# Learned estimates of DFT results for known or invented materials

## ZrCl2 [R3m]
ML-r²SCAN+rVV10 results
hole effective mass m_h* in the (001) plane: 0.50 mₑ